Values estimated by a neural network for materials that may not exist

We ran ML-r2SCAN+rVV10 on monoclinic Tl6Sn2O6S in P21/m, #11 and found that its incompressibility is 27.6 GPa.
When CaF2-type NiSi2(110)/trigonal PtS2(0001) is calculated with ML-r2SCAN+rVV10 (remark: this method failed a lab check), the ideal work of separation is 0.55 J/m^2.
When a (10-12)-oriented surface of hexagonal YAuO2 in P63/mmc, #194 is calculated with ML-r²SCAN, the E_surf is 1.05 J/m^2.
When a hexagonal Ta2AlC(0001)/cotunnite-type BaH2(100) Schottky contact is calculated with ML-r2SCAN+rVV10 with HSE06 band edges (remark: this method failed a lab check), the n-type barrier height is 1.08 eV.
We ran ML-r²SCAN on In–Sn–Si–O glass (21.8 at.% In, 11.5 at.% Sn, 3.7 at.% Si and 63 at.% O) (remark: a learned potential made the glass) and found that its static k value is 14.6.
When orthorhombic MnFeO3 in Pnna, #52 is calculated with ML-r2SCANh, the electronic dielectric constant is 6.44.
We ran ML-r2SCAN+rVV10 on a (1-12)-oriented surface of triclinic ordered SnSe0.875S0.125 in P-1, #2 (from the bulk band edges) and found that its ionization energy is 4.90 eV.
When a dilute S solute in tetragonal Sc in I4/mmm, #139 is calculated with ML-r²SCAN, the E_sol relative to the pure solute element is -2.68 eV.